crystal & symmetry & functional & E$_{f}$ [eV/atom] \\
\hline
La4AuGa & P4/mmm & ML-r2SCAN+rVV10 & -0.50 \\